These calculated values have been blurred a little, so none is exact

orthorhombic Si2N2O, single O atom replacing N paired with N on the O sublattice at nearest-neighbour distance
functional: approximate HSE06
E_B (neutral): 3.43 eV

AlAs, diffusing Be interstitials [+2], zinc-blende
functional: approximate HSE06
migration energy (in all three dimensions): 1.04 eV

monoclinic HfO2 [P21/c], Si on Hf's site next to interstitial H
functional: approximate HSE06
transition level above valence band (+1/-1): 3.33 eV

4H-SiC, nearest-neighbour pair of S at a site normally held by C and Ga substituting for Si
functional: approximate HSE06
remark: at or just beyond a band edge in HSE06
ε(0/-1) above the valence band maximum: 3.11 eV

zinc-blende GaP, Mg in place of one Ga atom next to Mg substituting for Ga
functional: approximate HSE06
binding energy for E_F pinned at mid-gap: -0.55 eV

Al2O3, Ag atom at an interstitial site with charge +1, θ-phase
functional: approximate r2SCAN
remark: The lowest form's or the saddle's largest moves, in the smaller cell and then in HSE06, add up to over 0.8 Å, so HSE06's value is less sure
migration energy (along [0 1 0]): 0.21 eV

LiTaO3 [R3c], Ca migration by the interstitial mechanism, rhombohedral, charge +2
functional: approximate HSE06
remark: In r2SCAN the search met a form with two or more host atoms on other elements' sites, 3.2 eV under the path's top
migration barrier (in all three dimensions): 5.35 eV

β-Ga2O3, In substituting for Ga adjacent to the C_O substitutional defect
functional: approximate HSE06
0/-1 thermodynamic level (from VBM): 3.6 eV